* amorphous SiO2/HfO2 with an oxide layer of 50% In and 50% Sc: ML-r2SCAN (remark: a learned potential made the glass; this method failed a lab check; the HfO2 is largely crystalline) threshold voltage shift -0.121 V
* orthorhombic BaCdSiSe4 (Fdd2): ML-r²SCAN+rVV10 ΔEf -1.19 eV/atom
* Ba2CuTe2I (P21/m): ML-r²SCAN+rVV10 hole effective mass mh* 1.13 m_0
* orthorhombic CrReB4 (Pmma), neutral rhenium-site vacancy, Re-rich growth conditions: ML-r2SCAN formation energy E_f 3.78 eV
* monoclinic Cu3Ra4I (C2/m): ML-r²SCAN+rVV10 ΔEf -0.32 eV/atom
* AgZnAlF6 (P-31c), Y on Ag's site, in the growth that favours it most: ML-r²SCAN with HSE06 band edges (remark: further charges may be stable) defect formation energy with EF halfway between the VBM and CBM 3.37 eV
* Pnma CaSc2O4(100)/Pnma YF3(010): ML-r²SCAN+rVV10 with HSE06 band edges valence band offset Ev(CaSc2O4) − Ev(YF3) 4.08 eV
* trigonal Ti8MnV7As16 (P-3m1), (02-21)-oriented surface: ML-r2SCAN specific surface energy 1.32 J m-2